Approximate values from a learned model for possibly hypothetical materials (not simulated directly)

When Cs4KNaFe2F12 [R-3m, rhombohedral] is calculated with ML-r2SCAN+U (remark: without LO-TO splitting), the ω_max(Γ) is 533 cm-1. We ran ML-DFT-r2SCAN on Sr16BeZn7N16 [P1, triclinic] (remark: without LO-TO splitting) and found that its ω_max(Γ) is 788 cm-1. We ran ML-r2SCAN+U on MoSi2O7 [Pnnm] (remark: without LO-TO splitting) and found that its ω_max(Γ) is 1217 cm-1. When RbSr3PrSb2Se10 [P-1, triclinic] is calculated with ML-r2SCAN+rVV10 (remark: without LO-TO splitting), the ω_max(Γ) is 245 cm-1. When Na3Zn3MoO6 [P2/c, monoclinic] is calculated with ML-DFT-r2SCAN (remark: without LO-TO splitting), the ω_max(Γ) is 630 cm-1. When CuSc7S5 [Cmcm, orthorhombic] is calculated with ML-DFT-r2SCAN (remark: without LO-TO splitting), the ω_max(Γ) is 367 cm-1. We ran ML-DFT-r2SCAN on RbY(SO4)2 [I-4] (remark: without LO-TO splitting) and found that its ω_max(Γ) is 1146 cm-1. When Na2HVO3·5H2O [Pmn21, orthorhombic] is calculated with ML-r2SCAN+rVV10 (remark: without LO-TO splitting), the ω_max(Γ) is 3704 cm-1.